Surrogate-model predictions

a Ca<sub>2</sub>SnO<sub>4</sub>(101)/Ca<sub>4</sub>P<sub>2</sub>O(001) junction was studied in ML-r²SCAN+rVV10, where its work of separation per unit area equals 1.03 J m-2.
Within ML-r²SCAN+rVV10, a CuAl(10-1)/YB<sub>4</sub>(110) junction is found to have a work of separation per unit area of 3.42 J m-2.
Within ML-r²SCAN+rVV10, Pnma GeS(100) on Immm CsS(011) is found to have a work of separation per unit area of 0.26 J m-2.
TiN(001) on IrO2(110) (rutile structure) was studied in ML-r²SCAN+rVV10 (remark: this method has passed no lab check, and failed one on pairs that react), where its interface separation energy equals 3.13 J m-2.
Fm-3m LaS(100) on Pn-3m Cu2O(110) was studied in ML-r²SCAN+rVV10 (remark: this method failed a lab check: work of separation), where its work of separation per unit area equals 1.89 J m-2.
a LaCuO<sub>3</sub>(01-12)/CsPbCl<sub>3</sub>(100) junction was studied in ML-r²SCAN+rVV10 (remark: this method failed a lab check: work of separation), where its work of separation per unit area equals 1.07 J m-2.
CoAl(110) on a WO<sub>3</sub>(001) substrate was studied in ML-r²SCAN+rVV10 (remark: this method failed a lab check: a work of adhesion's change between two substrates), where its interface separation energy equals 1.26 J m-2.
Within ML-r²SCAN+rVV10, I4/mcm Ta2Ni(110) on P3121 AlPO4(0001) (remark: this method failed a lab check: work of separation) is found to have a work of separation per unit area of 2.85 J m-2.
a ScPtSb(110)/RuSb<sub>2</sub>(110) junction was studied in ML-r²SCAN+rVV10, where its work of separation per unit area equals 1.59 J m-2.
a Hf<sub>2</sub>Si(001)/VN(100) junction was studied in ML-r²SCAN+rVV10, where its work of separation per unit area equals 3.97 J m-2.
a NiSb<sub>2</sub>(010)/InSe(0001) [P6<sub>3</sub>/mmc] junction was studied in ML-r²SCAN+rVV10 (remark: this method failed a lab check: work of separation), where its work of separation per unit area equals 0.26 J m-2.
Within ML-r²SCAN+rVV10, P-6m2 MoP(10-10) on C2/m TaAs2(10-1) is found to have a work of separation per unit area of 1.22 J m-2.
Within ML-r²SCAN+rVV10, a Ti<sub>3</sub>Ge(110)/NdMg<sub>2</sub>(110) junction is found to have a work of separation per unit area of 2.25 J m-2.
a NbB(001)/Mo<sub>2</sub>N(001) junction was studied in ML-r²SCAN+rVV10, where its work of separation per unit area equals 4.08 J m-2.
Within ML-r²SCAN+rVV10, a Ru<sub>2</sub>Si(100)/TaN(10-10) [P-6m2] junction is found to have a work of separation per unit area of 3.09 J m-2.
Pm-3m YbHg(111) on P-31m SrSb2O6(11-20) was studied in ML-r²SCAN+rVV10 (remark: this method failed a lab check: work of separation), where its work of separation per unit area equals 2.73 J m-2.
a SrSn(010)/KI(110) junction was studied in ML-r²SCAN+rVV10 (remark: this method failed a lab check: work of separation), where its work of separation per unit area equals 0.31 J m-2.
P213 CoSi(110) on P63/mmc Co(0001) was studied in ML-r²SCAN+rVV10, where its work of separation per unit area equals 3.67 J m-2.
a B(01-12)/AlF<sub>3</sub>(01-12) junction was studied in ML-r²SCAN+rVV10, where its work of separation per unit area equals 1.87 J m-2.
Within ML-r²SCAN+rVV10, an IrGe(001)/Sr<sub>3</sub>Ti<sub>2</sub>O<sub>7</sub>(001) junction (remark: this method failed a lab check: work of separation) is found to have a work of separation per unit area of 1.06 J m-2.
Rh(111) on a N-terminated Ti<sub>3</sub>AlN(111) substrate was studied in ML-r²SCAN+rVV10 (remark: this method has passed no lab check, and failed one on pairs that react), where its interface separation energy equals 4.45 J m-2.
Within ML-r²SCAN+rVV10, a TiTe<sub>2</sub>(0001)/TiW(100) [bcc (100)] junction is found to have a work of separation per unit area of 2 J m-2.
a Pd<sub>3</sub>Te<sub>2</sub>(010)/AgLaOS(102) junction was studied in ML-r²SCAN+rVV10 (remark: this method failed a lab check: work of separation), where its work of separation per unit area equals 1.05 J m-2.
P4/mmm NbIr(101) on Fm-3m BaSe(100) was studied in ML-r²SCAN+rVV10 (remark: this method failed a lab check: work of separation), where its work of separation per unit area equals 1.56 J m-2.